Machine-learning estimates, not calculations

## low quartz (SiO2), Sc replacing a Si atom paired with an extra, interstitial Li atom
ML-predicted HSE06 results
binding energy (positive if they attract) (Sc_Si(0) + Li_i(+1) → Sc_Si–Li_i(+1)): 0.57 eV

## polar orthorhombic HfO2, interstitial C next to interstitial Cr
estimated HSE06 results
remark: shallow levels aren't counted
location of ε(-1/-2) above the valence band edge: 4.32 eV

## anatase (TiO2), complex of the Cr interstitial and the Ca_Ti substitutional defect at nearest-neighbour separation
surrogate HSE06 results
binding energy with the Fermi level at mid-gap: 0.9 eV

## wurtzite BeO, Lu in interstitial configuration [+1]
ML-estimated HSE06 results
migration energy: 1.74 eV

## 4H-SiC, vacancy-mediated I_Si (V_Si partner) with charge -1
surrogate HSE06 results
migration barrier: 5.29 eV

## beta-Ga2O3 (space group C2/m), complex of substitutional Hf on the Ga sublattice and Mo in place of one Ga atom
ML-HSE06 results
neutral-state association energy: 0.07 eV

## diamond cubic Si (space group Fd-3m), Al on Si's site next to Ga on Si's site
ML-HSE06 results
remark: shallow levels aren't counted
energy of the 0/-1 transition below the conduction band bottom: 0.73 eV

## rutile GeO2 (space group P42/mnm), In on Ge's site next to Ti on Ge's site
ML-estimated HSE06 results
neutral-state association energy: 0.11 eV

## HfZrO4 (space group Pc), one Cr atom in an interstitial position adjacent to Te occupying one O site, an ordered alloy
ML-HSE06 results
pair binding energy (Te_O(+4) + Cr_i(+3) → Te_O–Cr_i(+7)): -1.36 eV

## bixbyite Y2O3, Y interstitial with the Zr_Y substitutional defect as its nearest neighbour
ML-predicted HSE06 results
remark: shallow levels aren't counted
energy of the +2/+1 transition above the valence band top: 4.68 eV

## ZnO, interstitial Au atoms, q = +3, wurtzite
ML-r2SCAN results
migration energy: 1.24 eV

## A-La2O3, Be_La substitution paired with C substituting for O
ML-predicted HSE06 results
fixed-charge binding energy for Be_La(-1) + C_O(0) → Be_La–C_O(-1): 1.28 eV

## corundum (Al2O3), first-neighbour pair formed by the In-on-Al substitution and the Cl_O substitutional defect
ML-HSE06 results
energy lowering upon pairing, Cl_O(+1) + In_Al(+1) → Cl_O–In_Al(+2): 0.09 eV

## diamond (C), interstitial Cu next to interstitial Li
ML-HSE06 results
remark: shallow levels aren't counted
energy of the +1/0 transition above the valence band top: 2.76 eV

## wurtzite AlN, nearest-neighbor pair of a Si atom occupying an Al site and Nb at an Al site
ML-HSE06 results
remark: shallow levels aren't counted
transition level above valence band (+1/0): 4.74 eV

## Sc2O3, Cd_Sc–V_Sc complex, q = -4, bixbyite
surrogate HSE06 results
diffusion barrier: 2.47 eV